## junction between SrTiO$_3$ and SrSnO$_3$ (substrate: SrTiO$_3$(001))
an ML model of a dielectric-dependent hybrid+SOC results
remark: this method failed a lab check
conduction band lineup (second layer measured from the first layer): 0.22 eV

## VTl deposited on ZrO$_2$, interfacial oxygen 7 nm⁻²
ML-DFT (r2SCAN) results
remark: a learned potential made the glass; this method failed a lab check
effective workfunction Φ$_{eff}$: 4.41 eV

## GaAs/In0.625Al0.125Ga0.25P on GaAs(001)
ML-HSE06+SOC results
remark: this method failed a lab check
conduction band lineup (second layer measured from the first layer): 0.14 eV

## Cu2BeSiS4 (I-4)
ML-DFT (r2SCAN) results
heat of formation: -0.73 eV per atom

## BiSb$_3$S$_6$ (R$\bar{3}$m), migration of the S interstitial, path: the easiest
ML-r2SCAN+rVV10 on a learned potential's paths results
activation barrier for hopping: 0.49 eV

## TiNiCuW (F$\bar{4}$3m)
ML-DFT (r2SCAN) results
incompressibility: 208 GPa

## Sr$_3$Mn$_2$PtO$_9$(10$\bar{1}$1) surface (R$\bar{3}$m), from the bulk band edges
ML-hybrid DFT (HSE06) results
valence band maximum below the vacuum level: 5.34 eV

## amorphous Hf49Al25Y16La10 oxide
ML-r2SCAN with HSE06's shift results
remark: a learned potential made the glass; this method failed a lab check
estimated E$_g$ (Tauc): 5.65 eV